Surrogate-model predictions

{"formula": "monoclinic ZrO2", "sg": "P21/c", "case": "B_Zr-V_O complex", "xc": "surrogate HSE06", "remark": "shallow levels aren't counted", "+1/0 thermodynamic level below the CBM [eV]": 0.93}
{"formula": "ZB GaAs", "case": "Be_Ga-Cu_i complex", "xc": "ML-predicted HSE06", "binding energy (positive if they attract) (Be_Ga(-1) + Cu_i(+1) → Be_Ga–Cu_i(0)) [eV]": 0.53}
{"formula": "ZrN", "sg": "Fm-3m", "case": "gallium hopping via vacancies, rock-salt, on Zr's site, paired with a vacancy of Zr", "xc": "ML-predicted r2SCAN", "migration enthalpy [eV]": 3.69}
{"formula": "Cu2O", "sg": "Pn-3m", "case": "interstitially diffusing Fe in the 0 charge state, cuprite", "xc": "estimated HSE06", "migration barrier [eV]": 0.53}
{"formula": "tungstenite (WS2)", "sg": "P63/mmc", "case": "complex of Ti substituting for W and interstitial W", "xc": "surrogate HSE06", "binding energy (positive if they attract) (Fermi level at the conduction band's bottom) [eV]": 1.25}
{"formula": "AlAs", "sg": "F-43m", "case": "Si interstitial with charge 0, zinc-blende", "xc": "ML-predicted r2SCAN", "energy barrier for diffusion (excluding formation) [eV]": 0.9}
{"formula": "hexagonal La2O3", "sg": "P-3m1", "case": "C_O substitutional defect directly beside the Cr_i defect", "xc": "surrogate HSE06", "neutral binding energy [eV]": 2.3}
{"formula": "rutile GeO2", "case": "complex of substitutional In on the Ge sublattice and N replacing an O atom", "xc": "estimated HSE06", "pair binding energy for a Fermi level at the conduction band's bottom [eV]": -0.75}